## cubic RuAl(110)/orthorhombic OsP₂(101)
ML-r²SCAN+rVV10 with HSE06 band edges results
remark: this method failed a lab check
Schottky barrier height for electrons: 0.6 eV

## cubic Ba₄CeHf₃O₁₂ in Im3̄m
ML-r2SCAN results
enthalpy of formation: -3.6 eV atom⁻¹

## Pbcn AlTaO4(010) on P-6c2 BaTiSi3O9(11-20)
ML-r²SCAN+rVV10 with HSE06 band edges results
hole barrier from the film into the substrate: 0.8 eV

## orthorhombic PdMoO₄ in Pna2₁
ML-r2SCAN results
enthalpy of formation: -1.5 eV atom⁻¹

## monoclinic CsK₄RbB₂O₆ in Cm
ML-r2SCAN results
enthalpy of formation: -2.1 eV atom⁻¹

## β-AlGaO3/β-Lu0.25In0.25Y1.5O3 on β-Al1.25Ga0.75O3(010)
an ML model of a dielectric-dependent hybrid + SOC results
remark: this method failed a lab check
hole barrier from the first layer into the second layer: -0.3 eV

## orthorhombic ErPtGe₂ in Immm, (101) surface
ML-RPBE results
RPBE adsorption energy of H: -0.1 eV

## amorphous Sb6Te66Ge28
ML-r²SCAN+rVV10 results
remark: a learned potential made the glass
ρ: 5.5 g/cm³

## cubic Sr₆NpO₈ in Fm3̄m
ML-r²SCAN+U results
enthalpy of formation: -3.2 eV atom⁻¹

## amorphous Te₅₁S₃₀Hf₁₉
ML-r2SCAN results
remark: a learned potential made the glass
total dielectric constant (electronic + ionic): 23

## BaLaAg4 in Pmmm, (102) surface
ML-r2SCAN results
WF: 2.9 eV

## monoclinic LiMn₃O₆ in Cm
ML-r2SCAN results
bulk modulus B: 121 GPa